Q: What does an ML model of a learned potential give for a-Se0.76Si0.15Ge0.09?
A: The dens. is 3.5 g/cm³.

Task: estimate the ML model of a learned potential result for amorphous Ta58Si32Y10 oxynitride with 36% N.
Answer: dens. 6.1 g/cm³

Task: estimate the ML model of a learned potential result for amorphous Y47Si20La17Ta16 oxide.
Answer: dens. 5.5 g/cm³

Q: What does an ML model of a learned potential give for a-Si0.53Ta0.25Al0.22O2.02?
A: The dens. is 3.5 g/cm³.

Task: estimate the ML model of a learned potential result for a-Si0.59La0.41O1.79.
Answer: dens. 4.1 g/cm³

Task: estimate the ML model of a learned potential result for a-Si0.81La0.15Ti0.04Ox.
Answer: dens. 2.8 g/cm³

Task: estimate the ML model of a learned potential result for a-Te0.73As0.14Sb0.08Ge0.05.
Answer: dens. 5.7 g/cm³

Q: What does an ML model of a learned potential give for amorphous silicon aluminum oxynitride (Si0.74Al0.26O0.955N0.61)?
A: The dens. is 2.7 g/cm³.

Task: estimate the ML model of a learned potential result for a-Si0.6Sr0.31Al0.05Ti0.04O1.67.
Answer: dens. 3.1 g/cm³

Q: What does an ML model of a learned potential give for a-Ca0.46Si0.37Mg0.17O1.37?
A: The dens. is 3.1 g/cm³.

Task: estimate the ML model of a learned potential result for a-Te0.61Ge0.28Se0.11.
Answer: dens. 5.1 g/cm³

Q: What does an ML model of a learned potential give for amorphous Sb14Se54Te32?
A: The dens. is 5.2 g/cm³.

Task: estimate the ML model of a learned potential result for a-Si0.53Al0.26Ta0.21O1.97.
Answer: dens. 3.4 g/cm³

Q: What does an ML model of a learned potential give for a-S0.83As0.13Si0.04?
A: The dens. is 2.2 g/cm³.

Task: estimate the ML model of a learned potential result for amorphous Al58La37Si5 oxide.
Answer: dens. 4.4 g/cm³

Task: estimate the ML model of a learned potential result for a-Ta0.42Al0.31Si0.27O2.06.
Answer: dens. 4.5 g/cm³

Q: What does an ML model of a learned potential give for a-Mg0.71Si0.23Sc0.06O1.26?
A: The dens. is 2.9 g/cm³.

Task: estimate the ML model of a learned potential result for a-SiTiOx (Si:Ti = 78:22).
Answer: dens. 2.4 g/cm³

Task: estimate the ML model of a learned potential result for a-As0.48Se0.32Si0.14Ge0.06.
Answer: dens. 4.0 g/cm³

Q: What does an ML model of a learned potential give for amorphous Si79Mg16Ta5 oxynitride with 28% N?
A: The dens. is 2.9 g/cm³.

Task: estimate the ML model of a learned potential result for amorphous tellurium oxynitride (TeO1.854N0.098).
Answer: dens. 4.7 g/cm³

Task: estimate the ML model of a learned potential result for a-Si0.46Sb0.41S0.13.
Answer: dens. 4.4 g/cm³

Q: What does an ML model of a learned potential give for amorphous Al53Y30Sb17 oxide?
A: The dens. is 4.1 g/cm³.

Q: What does an ML model of a learned potential give for a-Y0.57Si0.34Sr0.09O1.62?
A: The dens. is 4.3 g/cm³.